an ML model of a dielectric-dependent hybrid with spin–orbit coupling gives the LaScO3–Ca0.5Pb0.5Sn0.75Ge0.25O3 heterointerface, strained to LaAl0.5In0.5O3 (001) (remark: this method failed a lab check) an E_c(Ca0.5Pb0.5Sn0.75Ge0.25O3) - E_c(LaScO3) of -2.57 eV.

ML-G0W0 with spin-orbit coupling predicts that tetragonal Ba5ScGa4As7 (P4/nmm) has an estimated bandgap energy of 0.75 eV.